{"compound": "AgRhO2", "space_group": "R-3m", "method": "ML-r2SCAN meta-GGA", "average linear thermal expansivity at T = 300 K [10⁻⁶/K]": 5.3}
{"compound": "I2O2F3", "space_group": "C2/c, #15", "system": "(001) surface plane, from the bulk band edges", "method": "ML-r2SCAN meta-GGA", "valence band maximum below the vacuum level [eV]": 7.07}
{"compound": "Pt4Ga3Sn", "space_group": "I4/mmm, #139", "system": "(114) surface plane", "method": "ML-RPBE", "adsorption energy of atomic hydrogen at the GGA-RPBE level [eV]": -0.09}
{"compound": "F-43m CdSe(110) on F-43m CdTe(110)", "method": "ML-r2SCAN+rVV10 with HSE06 band edges", "ΔE_v (film relative to the substrate) [eV]": -0.51}